crystal & space group & method & estimated electronic band gap [eV] \\
\hline
SrIn2Se2S2 & F222 & ML-r²SCAN+rVV10 & 2.41 \\